These calculated values have been blurred a little, so none is exact.

The approximate HSE06 hybrid DFT value of the transition level ε(2-/4-) measured from the VBM for a V$_{\mathrm{Hf}}$ center in hafnon (hafnium silicate) (remark: v_Hf(-4) may not be converged) is about 2.13 eV.
Applied to a F$_{\mathrm{O}}$ center in alpha-aluminum oxide (R$\bar{3}$c, no. 167), approximate PBE0 gives the transition level ε(+/-) measured from the VBM as 7.51 eV.
With the approximate r2SCAN meta-GGA functional, the transition level ε(-/2-) measured from the VBM for the Si$_{\mathrm{Y}}$–Al$_{\mathrm{Y}}$ pair in cubic yttria (Ia$\bar{3}$, no. 206) (remark: some electrons of Al_Y–Si_Y(-2) may be the host's own) works out to 4.36 eV.
Next is a H$_{\mathrm{i}}$ center in cubic cadmium telluride, where approximate HSE06 hybrid DFT puts the transition level ε(+/-) measured from the VBM at about 0.9 eV.
System: the O$_{\mathrm{i}}$–Sb$_{\mathrm{Si}}$ pair in zinc-blende GeSi (F$\bar{4}$3m, no. 216, an ordered alloy); functional: approximate HSE06 hybrid DFT; transition level ε(+/-) measured from the VBM: about 0.9 eV.
Checked the approximate r2SCAN meta-GGA transition level ε(+/0) measured from the VBM for O on N's site next to Zr on Al's site in wurtzite AlN (P63mc) and got about 4.1 eV.
For the transition level ε(-/2-) measured from the VBM for the O$_{\mathrm{i}}$–Zr$_{\mathrm{Si}}$ pair in alpha-quartz silica (P3$_2$21, no. 154), the approximate HSE06 hybrid DFT value is 4.4 eV.
Our approximate r2SCAN meta-GGA estimate of the transition level ε(2+/+) measured from the VBM for the Ti$_{\mathrm{Hf}}$–Si$_{\mathrm{Hf}}$ pair in hafnia (HfO$_2$) (Pca2$_1$, no. 29) (remark: the host may rearrange around Si_Hf–Ti_Hf(+2)) is about 0.2 eV.
For the O$_{\mathrm{C}}$–O$_{\mathrm{C}}$ pair in 4H-silicon carbide, we find the approximate r2SCAN meta-GGA transition level ε(0/-) measured from the VBM to be 2.5 eV.
For Al on Hf's site next to Si on Hf's site in HfZrO4 (Pc, an ordered alloy) (remark: the host may rearrange around Al_Hf–Si_Hf(+1)), we find the approximate r2SCAN meta-GGA transition level ε(+/0) measured from the VBM to be 0.6 eV.
Approximate HSE06 hybrid DFT | the Y$_{\mathrm{Zr}}$–Hf$_{\mathrm{Zr}}$ pair in monoclinic zirconium dioxide (P2$_1$/c, no. 14) | transition level ε(+/0) measured from the VBM | -0.04 eV
As for the V$_{\mathrm{N}}$–O$_{\mathrm{N}}$ pair in wurtzite aluminum nitride, the transition level ε(+/0) measured from the VBM with approximate HSE06 hybrid DFT comes out at about 3.81 eV.
Method: approximate PBE0; property: transition level ε(+/0) measured from the VBM; structure: the Mg$_{\mathrm{B}}$–C$_{\mathrm{N}}$ pair in c-boron nitride; value: 0.57 eV.
Q: What is the approximate PBE0 transition level ε(+/-) measured from the VBM for the O$_{\mathrm{i}}$–Si$_{\mathrm{Y}}$ pair in cubic yttria? A: 1.9 eV.
